Rough figures, taken from calculations and perturbed at random

A complex of P in place of one C atom and an extra, interstitial C atom in 4H-SiC was studied in approximate HSE06 (remark: P_C–C_i(+3) has rearranged away from the named sites), where its thermodynamic charge transition level (+3/+2) from the valence band equals 0.29 eV. Within approximate HSE06, S at a site normally held by N adjacent to Ga at a site normally held by Al in wurtzite AlN is found to have a ε(0/-1) above the valence band maximum of 5.27 eV. A Ta atom occupying a Hf site beside Ca at a Hf site in monoclinic HfO2 was studied in approximate HSE06, where its (-2/-3) level measured from the valence band maximum equals 5.53 eV.